Machine-learning estimates for known or invented materials.

We ran ML-DFT-r2SCAN on Y7Pt2Au2 (Imm2) and found that its maximum plasma energy ħω_p is 2.73 eV.
When La7FeIr2Se6 (Pmm2) is calculated with ML-r²SCAN+rVV10, the maximum plasma energy ħω_p is 2.07 eV.
We ran ML-DFT-r2SCAN on Y2RuAuC (P4/mmm) and found that its maximum plasma energy ħω_p is 5.99 eV.
We ran ML-DFT-r2SCAN on YIn2Zn (P4mm) and found that its maximum plasma energy ħω_p is 5.46 eV.
When ZrAlCa (Pnma) is calculated with ML-DFT-r2SCAN, the maximum plasma energy ħω_p is 2.59 eV.
We ran ML-DFT-r2SCAN on Sr3Mg19Ag7Pd9 (C222) and found that its maximum plasma energy ħω_p is 4.85 eV.
We ran ML-DFT-r2SCAN on HfVIr2 (Cmcm) and found that its maximum plasma energy ħω_p is 3.87 eV.
We ran ML-DFT-r2SCAN on Ni3AuAl2 (P4/mmm) and found that its maximum plasma energy ħω_p is 6.13 eV.
When HfAgCu (P4/nmm) is calculated with ML-DFT-r2SCAN, the maximum plasma energy ħω_p is 4.03 eV.
We ran ML-DFT-r2SCAN on Ti2Rh3Zn (Pm) and found that its maximum plasma energy ħω_p is 3.75 eV.
We ran ML-DFT-r2SCAN on MgNi2Sb (I4/mmm) and found that its maximum plasma energy ħω_p is 5.72 eV.
We ran ML-DFT-r2SCAN on Sr4Cu3Ge (Pmm2) and found that its maximum plasma energy ħω_p is 3.53 eV.
When Y3Rh4Bi2 (C2/m) is calculated with ML-r²SCAN+rVV10, the maximum plasma energy ħω_p is 3.78 eV.
When MnPt4 (I4/m) is calculated with ML-DFT-r2SCAN, the maximum plasma energy ħω_p is 3.10 eV.
When Y5Pt2Ga (I4/mcm) is calculated with ML-DFT-r2SCAN, the maximum plasma energy ħω_p is 2.31 eV.
We ran ML-DFT-r2SCAN on Zr6Sc4Nb5Cd3C9 (C2/m) and found that its maximum plasma energy ħω_p is 2.71 eV.
We ran ML-r²SCAN+rVV10 on HfTe4 (P4/mcc) and found that its maximum plasma energy ħω_p is 2.06 eV.
When Ba2Ag4Ga (P21/m) is calculated with ML-DFT-r2SCAN, the maximum plasma energy ħω_p is 3.14 eV.
When YSc2Au4Ge4 (Immm) is calculated with ML-DFT-r2SCAN, the maximum plasma energy ħω_p is 3.37 eV.
When Er3InO (P-1) is calculated with ML-r²SCAN+rVV10, the maximum plasma energy ħω_p is 2.52 eV.
When GaHg3 (P63/mmc) is calculated with ML-DFT-r2SCAN, the maximum plasma energy ħω_p is 7.41 eV.
We ran ML-DFT-r2SCAN on SrZnSi (P4/nmm) and found that its maximum plasma energy ħω_p is 2.47 eV.
We ran ML-DFT-r2SCAN on LaMn4Al2 (Immm) and found that its maximum plasma energy ħω_p is 2.96 eV.
We ran ML-DFT-r2SCAN on Y6CuAg (I4/mmm) and found that its maximum plasma energy ħω_p is 2.69 eV.